Surrogate-model predictions

Formula	Method	Remark	Result
α-V2C(010) grown on rhombohedral TlSbTe2(0001)	estimated r2SCAN+rVV10	this method failed a lab check: work of separation	work of interfacial separation 1.2 J m-2
monoclinic TaAs2(20-1) grown on hexagonal VB2(10-12)	estimated r2SCAN+rVV10	-	work of interfacial separation 3 J m-2
hexagonal La10Si8O3(10-10) grown on cubic LaCd(111)	estimated r2SCAN+rVV10	-	work of interfacial separation 1.7 J m-2
B27-TiB(101) grown on TiSi2(111) [Fddd]	estimated r2SCAN+rVV10	-	work of interfacial separation 3.7 J m-2
fcc Pb(110) grown on monoclinic YTaO4(001)	estimated r2SCAN+rVV10	this method failed a lab check: work of separation	work of interfacial separation 0.4 J m-2
fcc Ag(110) grown on rhombohedral GeSb2Te4(0001)	estimated r2SCAN+rVV10	this method failed a lab check: work of separation	work of interfacial separation 0.9 J m-2
Pm-3m Ni3Ge(110) on Pnma Ni2Si(001)	estimated r2SCAN+rVV10	-	work of interfacial separation 5.5 J m-2
fcc Pt(111) grown on perovskite LaRhO3(110)	estimated r2SCAN+rVV10	this method failed a lab check: work of separation	work of interfacial separation 2.2 J m-2
Sn(100) bonded to B-terminated W2B(001)	estimated r2SCAN+rVV10	this method has passed no lab check, and failed one on pairs that react	work of separation (WoS) 1.7 J m-2
tetragonal ZrO2(100) grown on cubic Sc4C3(110)	estimated r2SCAN+rVV10	-	work of interfacial separation 3.6 J m-2
rutile IrO2(101) grown on NaTl-type LiGa(111)	estimated r2SCAN+rVV10	-	work of interfacial separation 2.6 J m-2
cubic Ti2C(100) grown on hexagonal VB2(10-12)	estimated r2SCAN+rVV10	-	work of interfacial separation 5.1 J m-2